Predictions of a model fitted to DFT.

RbBO2 (R-3c) by ML-r2SCAN => universal anisotropy index A^U 1.60